Estimates for ideal, clean interfaces

We ran surrogate r2SCAN+rVV10 on a hexagonal PbI2(0001) [4H polytype]/monoclinic LuTaO4(010) junction and found that its work of separation is 0.26 J m⁻². We ran surrogate r2SCAN+rVV10 on a cubic LaRu2(111)/trigonal HfTe2(0001) junction and found that its work of separation is 1.41 J m⁻². We ran surrogate r2SCAN+rVV10 on a cubic LaRu2(111)/cubic ThN(111) junction and found that its work of separation is 2.35 J m⁻². We ran surrogate r2SCAN+rVV10 on Fm-3m HoTe(100) on P-4m2 InGaAs2(112) [zincblende (110)] (remark: this method failed a lab check: work of separation) and found that its work of separation is 0.88 J m⁻². We ran surrogate r2SCAN+rVV10 on a hexagonal YCu5(0001)/hexagonal YB2(10-10) junction and found that its work of separation is 4.05 J m⁻². We ran surrogate r2SCAN+rVV10 on Fm-3m ZrN(100) on I41/a CaZnF4(001) (remark: this method failed a lab check: work of separation) and found that its work of separation is 1.43 J m⁻². When Pm-3m AuZn(110) on Amm2 BaTiO3(100) is calculated with surrogate r2SCAN+rVV10 (remark: this method failed a lab check: work of separation), the work of separation is 1.04 J m⁻². We ran surrogate r2SCAN+rVV10 on Pm-3m YMg(100) on R-3m TlBiS2(01-12) (remark: this method failed a lab check: work of separation) and found that its work of separation is 3.12 J m⁻². When a cubic LaRu2(100)/monoclinic ZnAs2(100) junction is calculated with surrogate r2SCAN+rVV10 (remark: this method failed a lab check: work of separation), the work of separation is 2.71 J m⁻². When an orthorhombic InGaN2(110) [wurtzite (10-10)]/rosiaite-type PbSb2O6(10-11) junction is calculated with surrogate r2SCAN+rVV10, the work of separation is 1.24 J m⁻². When an orthorhombic PrScO3(001)/cubic CdS(110) junction is calculated with surrogate r2SCAN+rVV10, the work of separation is 1.2 J m⁻². When a tetragonal TiAl(101)/tetragonal Sn(100) junction is calculated with surrogate r2SCAN+rVV10, the work of separation is 2.2 J m⁻². When a body-centered cubic W(110)/cubic RbCl(100) junction is calculated with surrogate r2SCAN+rVV10 (remark: this method failed a lab check: work of separation), the work of separation is 0.33 J m⁻². When an orthorhombic perovskite YScO3(001)/cubic Ba2MgWO6(110) junction is calculated with surrogate r2SCAN+rVV10, the work of separation is 1.72 J m⁻². We ran surrogate r2SCAN+rVV10 on an orthorhombic Nb3B4(001)/hexagonal PtSb(10-10) junction and found that its work of separation is 3.02 J m⁻². We ran surrogate r2SCAN+rVV10 on a tetragonal PbTiO3(100)/rhombohedral NaLuS2(10-14) junction and found that its work of separation is 1.64 J m⁻².